C$_{10}$H$_9$BrN$_2$O$_3$ (space group P-1, No. 2) / ML-r2SCAN+rVV10 / valence-band separation E$_{v1}$ − E$_{v2}$ 0.057 eV
Mg$_3$Ge$_2$O$_9$H$_4$ (space group P31m, No. 157) / ML-r2SCAN+rVV10 / valence-band separation E$_{v1}$ − E$_{v2}$ 0.000 eV
Sr$_2$TeO$_5$ (space group Cmcm, No. 63) / ML-DFT-r2SCAN / valence-band separation E$_{v1}$ − E$_{v2}$ 0.046 eV
RuVSb (space group F-43m, No. 216) / ML-DFT-r2SCAN / valence-band separation E$_{v1}$ − E$_{v2}$ 0.001 eV
MgBiAg$_2$Rb$_4$ (space group Amm2, No. 38) / ML-r2SCAN+rVV10 / valence-band separation E$_{v1}$ − E$_{v2}$ 0.145 eV
ordered K$_{0.25}$Rb$_{0.75}$ScO$_2$ (space group P-3, No. 147) / ML-DFT-r2SCAN / valence-band separation E$_{v1}$ − E$_{v2}$ 0.002 eV
triclinic C15H10BrIO (space group P-1, No. 2) / ML-r2SCAN+rVV10 / valence-band separation E$_{v1}$ − E$_{v2}$ 0.046 eV
RbHgRhF6 (space group P312) / ML-DFT-r2SCAN / valence-band separation E$_{v1}$ − E$_{v2}$ 0.000 eV
Bi$_2$MgCaK$_2$ (space group P-4m2, No. 115) / ML-r2SCAN+rVV10 / valence-band separation E$_{v1}$ − E$_{v2}$ 0.000 eV
Mg3As2O6 (space group R3) / ML-r2SCAN+rVV10 / valence-band separation E$_{v1}$ − E$_{v2}$ 0.333 eV
Li5GdMo4O16 (space group I41/a) / ML-DFT-r2SCAN / valence-band separation E$_{v1}$ − E$_{v2}$ 0.000 eV
monoclinic Ag2Fe2TeS3 (space group C2, #5) / ML-DFT-r2SCAN / valence-band separation E$_{v1}$ − E$_{v2}$ 0.134 eV
SnCsSe$_3$ (space group P-1, No. 2) / ML-r2SCAN+rVV10 / valence-band separation E$_{v1}$ − E$_{v2}$ 0.243 eV
Nb$_8$In$_7$AgF$_{48}$ (space group R-3, No. 148) / ML-DFT-r2SCAN / valence-band separation E$_{v1}$ − E$_{v2}$ 0.177 eV
ZrInAgS$_4$ (space group Imma, No. 74) / ML-r2SCAN+rVV10 / valence-band separation E$_{v1}$ − E$_{v2}$ 0.007 eV
rhombohedral NaYP2O7 (space group R-3, #148) / ML-DFT-r2SCAN / valence-band separation E$_{v1}$ − E$_{v2}$ 0.005 eV